Properties predicted by machine learning for real and hypothetical materials (not simulated directly).

Calculations on Al$_{2}$O$_{3}$-SiO$_{2}$-TiO$_{2}$ glass (molar ratio 43.9:36:20.1) with ML-HSE06 hybrid DFT (remark: a learned potential made the glass) yield an estimated band gap (tail states included) of 4.5 eV.
Calculations on Se$_{45}$Te$_{33}$Sb$_{15}$Ga$_{7}$ glass with ML-HSE06 hybrid DFT (remark: a learned potential made the glass) yield an estimated band gap excluding tail states of 1.4 eV.